Neural-network predictions for possibly hypothetical materials (not first-principles results)

ML-r2SCAN with HSE06 band edges predicts that Ga vacancy in CuGa3P2S2 in Pm (in the growth that favours it most) (remark: further charges may be stable) has a defect formation energy with E_F halfway between the VBM and CBM of 1.79 eV. ML-r2SCAN with HSE06 band edges gives interstitial H in AlWO4 in C2/m (in the growth that favours it most) (remark: further charges may be stable) a defect formation energy with E_F halfway between the VBM and CBM of 0.53 eV. ML-r2SCAN with HSE06 band edges gives a hydrogen interstitial (H_i) in tetragonal BaSr2GaO4F in I4/mcm, No. 140 (Δμ at the growth limit of lowest defect ΔH_f) (remark: further charges may be stable) a defect formation energy with E_F halfway between the VBM and CBM of 1.05 eV. ML-r2SCAN with HSE06 band edges predicts that O vacancy in Sc2W3O12 in Pbcn (in the growth that favours it most) (remark: further charges may be stable) has a defect formation energy with E_F halfway between the VBM and CBM of 1.51 eV. an ML model of the study of a defect (r2SCAN, against HSE06's band edges) gives a sodium interstitial (Na_i) in cubic Mg2Si in Fm-3m, No. 225 (remark: further charges may be stable) a formation energy of the defect with the Fermi level at mid-gap, under growth conditions that favour it of 0.51 eV. ML-r2SCAN with HSE06 band edges gives an oxygen-site vacancy (V_O) in rhombohedral Ba2AsBO6 in R-3, No. 148 (Δμ at the growth limit of lowest defect ΔH_f) (remark: further charges may be stable) a defect formation energy with E_F halfway between the VBM and CBM of 1.36 eV. an ML model of the study of a defect (r2SCAN, against HSE06's band edges) predicts that a hydrogen interstitial (H_i) in rhombohedral La3BiO6 in R-3, No. 148 (remark: further charges may be stable) has a formation energy of the defect with the Fermi level at mid-gap, under growth conditions that favour it of 0.82 eV. ML-r2SCAN with HSE06 band edges predicts that a native carbon interstitial (C_i) in monoclinic BiO(HCO3) in P21/c, No. 14 (Δμ at the growth limit of lowest defect ΔH_f) (remark: further charges may be stable) has a defect formation energy with E_F halfway between the VBM and CBM of 3.43 eV. an ML model of the study of a defect (r2SCAN, against HSE06's band edges, with one trapped carrier's self-interaction removed) predicts that a cesium-site vacancy (V_Cs) in trigonal Cs4Np2O7 in P-3m1, No. 164 (remark: further charges may be stable) has a formation energy of the defect with the Fermi level at mid-gap, under growth conditions that favour it of 0.18 eV. ML-r2SCAN+rVV10 with HSE06 band edges predicts that a tellurium interstitial (Te_i) in trigonal Ca2Bi2Se5 in P-3m1, No. 164 (Δμ at the growth limit of lowest defect ΔH_f) (remark: further charges may be stable) has a defect formation energy with E_F halfway between the VBM and CBM of 2.03 eV. ML-r2SCAN+rVV10 with HSE06 band edges predicts that antisite iron on the copper sublattice (Fe_Cu) in monoclinic CuFeTeSe in Cc, No. 9 (Δμ at the growth limit of lowest defect ΔH_f) (remark: further charges may be stable) has a defect formation energy with E_F halfway between the VBM and CBM of 0.47 eV. ML-r2SCAN with HSE06 band edges gives an aluminum-site vacancy (V_Al) in triclinic Fe3Al2Si3 in P-1, No. 2 (Δμ at the growth limit of lowest defect ΔH_f) (remark: further charges may be stable) a defect formation energy with E_F halfway between the VBM and CBM of 1.33 eV.